Surrogate-model predictions

RbAu (110) [Pm-3m] on a SrTiO₃ (110) [Pm-3m] substrate | surrogate r2SCAN+rVV10 | work of separation: 0.9 J/m²
Hf₂Si (101) [I4/mcm] on a NbN (100) [Fm-3m] substrate | surrogate r2SCAN+rVV10 | work of separation: 3.1 J/m²
Na (111) [Im-3m] on a NdHg (110) [Pm-3m] substrate | surrogate r2SCAN+rVV10 | work of separation: 0.9 J/m²
P63/mmc Pt2B(0001) on Fm-3m NdN(100) | surrogate r2SCAN+rVV10 (remark: this method failed a lab check: work of separation) | work of separation: 2.3 J/m²
Ti₂AlN (0001) [P6₃/mmc] on an YB₂ (10-11) [P6/mmm] substrate | surrogate r2SCAN+rVV10 | work of separation: 3.4 J/m²
Cu₂CdGeTe₄ (001) [I-42m] on a HfS₃ (001) [P2₁/m] substrate | surrogate r2SCAN+rVV10 | work of separation: 0.3 J/m²
CoAl (100) [Pm-3m] on an AgCuS (010) [Cmcm] substrate | surrogate r2SCAN+rVV10 (remark: this method failed a lab check: work of separation) | work of separation: 3.5 J/m²
CsPbCl₃ (110) [Pm-3m] on a Cu₂ZnGeSe₄ (001) [I-42m] substrate | surrogate r2SCAN+rVV10 | work of separation: 0.3 J/m²
Fm-3m ZrO2(110) on P-31m BaSb2O6(10-12) | surrogate r2SCAN+rVV10 | work of separation: 2 J/m²
SrSn (010) [Cmcm] on an AuSn (0001) [P6₃/mmc] substrate | surrogate r2SCAN+rVV10 | work of separation: 1.9 J/m²
Pt₂Si (101) [I4/mmm] on a K₂S (111) [Fm-3m] substrate | surrogate r2SCAN+rVV10 (remark: this method failed a lab check: work of separation) | work of separation: 0.6 J/m²
Pt (001) deposited on fluorite-structured NiSi₂ (111) | surrogate r2SCAN+rVV10 (remark: this method has passed no lab check, and failed one on pairs that react) | work of separation: 4.4 J/m²